Neural-network predictions for materials that may not exist (not calculations)

Within ML-r2SCAN+rVV10, a film of cubic PbTe(100) on tetragonal Ba$_2$ZnN$_2$(001) is found to have a shortest distance across the interface of 2.4 Å.

a film of orthorhombic Sb$_2$Se$_3$(100) on tetragonal SnO$_2$(110), coincidence cell 4 was studied in ML-r2SCAN+rVV10, where its shortest distance across the interface equals 2.3 Å.

P43212 Y2Ge2O7(001) on I4/mmm Sr2TiO4(001) was studied in ML-r2SCAN+rVV10, where its shortest distance across the interface equals 2.0 Å.

a film of cubic GaAs(110) on cubic CdSe(110) was studied in ML-r2SCAN+rVV10, where its shortest distance across the interface equals 2.5 Å.

Within ML-r2SCAN+rVV10, a film of cubic KMgF$_3$(100) on S(10$\bar{1}$0) [P3$_1$21] is found to have a shortest distance across the interface of 2.7 Å.

Within ML-r2SCAN+rVV10, a film of α-BaCu$_2$S$_2$(001) on rhombohedral Ba$_2$PCl(01$\bar{1}$2) is found to have a shortest distance across the interface of 2.2 Å.

Within ML-r2SCAN+rVV10, a film of hexagonal LiO(0001) on rhombohedral In$_2$O$_3$(01$\bar{1}$2) is found to have a shortest distance across the interface of 1.9 Å.

Within ML-r2SCAN+rVV10, a film of bcc Mo(100) on rhombohedral MnTiO$_3$(0001) is found to have a shortest distance across the interface of 2.1 Å.

P42/mnm CoGa3(001) on P63/mmc MoTe2(0001) was studied in ML-r2SCAN+rVV10, where its shortest distance across the interface equals 2.7 Å.

Within ML-r2SCAN+rVV10, a film of orthorhombic V$_3$B$_4$(001) on tetragonal HgCdTe$_2$(001) [zincblende (100)] is found to have a shortest distance across the interface of 2.5 Å.

Within ML-r2SCAN+rVV10, a film of trigonal La$_2$O$_3$(0001) on trigonal SrMg$_2$Sb$_2$(10$\bar{1}$1) is found to have a shortest distance across the interface of 2.0 Å.

F-43m CdSe(100) on I41/a HfGeO4(112), fit 2 was studied in ML-r2SCAN+rVV10, where its shortest distance across the interface equals 2.2 Å.

Within ML-r2SCAN+rVV10, Pnma Bi2S3(100) on Pa-3 MgSe2(100) is found to have a shortest distance across the interface of 2.7 Å.

a film of monoclinic NiPS$_3$(001) on cubic InAs(110) was studied in ML-r2SCAN+rVV10, where its shortest distance across the interface equals 3.5 Å.

a film of trigonal MgI$_2$(0001) on monoclinic Gd$_3$BiO$_3$(100) was studied in ML-r2SCAN+rVV10, where its shortest distance across the interface equals 3.4 Å.

Within ML-r2SCAN+rVV10, a film of cubic SrPd$_2$(110) on tetragonal Sr$_2$TiO$_4$(001) is found to have a shortest distance across the interface of 2.2 Å.

Within ML-r2SCAN+rVV10, a film of hexagonal PtSn(10$\bar{1}$1) on cubic Dy$_2$O$_3$(110) is found to have a shortest distance across the interface of 2.1 Å.

Within ML-r2SCAN+rVV10, a film of monoclinic Pt$_3$Si(10$\bar{1}$) on δ-Ni$_2$Si(001) is found to have a shortest distance across the interface of 2.3 Å.

Within ML-r2SCAN+rVV10, a film of hexagonal AuSn(10$\bar{1}$1) on tetragonal BaTiO$_3$(100), coincidence cell 4 is found to have a shortest distance across the interface of 2.2 Å.

a film of cubic MgAg(110) on rock-salt TmN(100) was studied in ML-r2SCAN+rVV10, where its shortest distance across the interface equals 2.2 Å.

a film of hexagonal C(0001) on cubic LiZn(100) was studied in ML-r2SCAN+rVV10, where its shortest distance across the interface equals 2.5 Å.

a film of orthorhombic BiVO$_4$(001) on rhombohedral CuAlO$_2$(01$\bar{1}$2) was studied in ML-r2SCAN+rVV10, where its shortest distance across the interface equals 1.9 Å.

Within ML-r2SCAN+rVV10, a film of cubic TaC(100) on c-BN(100) is found to have a shortest distance across the interface of 1.6 Å.

a film of cubic ZrOS(100) on cubic AlAs(111)A was studied in ML-r2SCAN+rVV10, where its shortest distance across the interface equals 1.9 Å.

Within ML-r2SCAN+rVV10, Cmcm Y3Ge4(001) on P4/nmm WO3(001) is found to have a shortest distance across the interface of 2.2 Å.

a film of orthorhombic Nb$_2$C(100) on zircon-type TbVO$_4$(100) was studied in ML-r2SCAN+rVV10, where its shortest distance across the interface equals 2.0 Å.

Within ML-r2SCAN+rVV10, a film of trigonal SrMg$_2$Bi$_2$(0001) on perovskite NdScO$_3$(100), coincidence cell 2 is found to have a shortest distance across the interface of 1.9 Å.

a film of tetragonal ZrH$_2$(101) on tetragonal InPS$_4$(100) was studied in ML-r2SCAN+rVV10, where its shortest distance across the interface equals 2.3 Å.

Im-3m Na(110) on P63/mmc Ru(10-10), fit 4 was studied in ML-r2SCAN+rVV10, where its shortest distance across the interface equals 2.9 Å.

a film of monoclinic Ta$_2$Se$_3$(10$\bar{1}$) on cubic Si(100) was studied in ML-r2SCAN+rVV10, where its shortest distance across the interface equals 2.4 Å.

Within ML-r2SCAN+rVV10, a film of rhombohedral SrCN$_2$(01$\bar{1}$2) on cubic ScB$_{12}$(100) is found to have a shortest distance across the interface of 1.6 Å.

Within ML-r2SCAN+rVV10, P63mc ZnO(10-10) on I-42m Zr3GeO8(001) is found to have a shortest distance across the interface of 2.0 Å.